Properties predicted by machine learning for known or invented materials:

[ML-r2SCAN] tetragonal Co (I4/mmm, tetragonal), Al at infinite dilution: solution enthalpy referenced to the pure solute element = -0.9 eV
[ML-r2SCAN+rVV10] non-crystalline 70.8Y2O3–17.9Al2O3–11.3GeO2 (mol%) (remark: a learned potential made the glass): energy of formation ΔEf = -3.6 eV atom⁻¹
[ML-HSE06 on a learned potential's paths] orthorhombic Ba2CaSb2 (Ibam, orthorhombic), calcium vacancy migration, ion charge: 2, path: the easiest: migration energy = 1.0 eV
[ML-r2SCAN+rVV10] F-43m InSb(100) with a Pm-3m ThRh3(100) overlayer (remark: this method failed a lab check): work of separation = 3.4 J m-2
[ML-r2SCAN on a learned potential's paths] orthorhombic LuCrB4 (Pbam, orthorhombic), boron vacancy migration, path: the easiest: migration energy = 1.8 eV
[ML-r2SCAN] Sc3NiGaS7 (P63), at 300 K: κL (isotopically pure) = 2.8 W/(m K)
[ML-r2SCAN] Sr3AlSi3 (C2/m), (010) surface: surface energy γ = 0.8 J m-2
[ML-r2SCAN+rVV10] bilayer GaGeTe (remark: this method failed a lab check): work of separation = 0.25 J m-2